Approximate values from a learned model for real and hypothetical materials (not calculations).

| formula | space group | case | method | remark | result |
|---|---|---|---|---|---|
| hafnium metal | P63/mmc | dilute Se impurity | ML-DFT (r2SCAN) | - | enthalpy of solution from the pure element -0.3 eV |
| Mn6ZnW4O18 | P1 | - | ML-r2SCAN+U | - | CBM effective mass 5 m_0 |
| LiPd2Al4 | Fd-3m | - | ML-DFT (r2SCAN) | - | E_form -0.6 eV per atom |
| In3Po6Bi4Sb2S6 | C2 | - | ML-r2SCAN+rVV10 | - | shear modulus 13 GPa |
| WS2 bilayer (space group No. 160) | - | - | ML-r2SCAN+rVV10 | this method failed a lab check | work of separation 0.34 J m-2 |
| amorphous As77Al16Y7 oxide | - | - | ML-DFT (r2SCAN) | a learned potential made the glass | predicted band gap including tail states 3.5 eV |
| amorphous La0.7P0.3O1.31N0.33/GaN | - | - | ML-r2SCAN with hybrid band edges | a learned potential made the glass; this method failed a lab check | conduction band offset (La0.7P0.3O1.31N0.33 relative to GaN) 2.1 eV |
| amorphous Si44B35Ca21 oxynitride with 15% N | - | - | ML-r2SCAN+rVV10 | a learned potential made the glass | density (d) 2.5 g cm⁻³ |